Zr$_{5}$Ga$_{3}$ (P4/mmm)
functional: ML-DFT-r2SCAN
universal anisotropy index: 1.05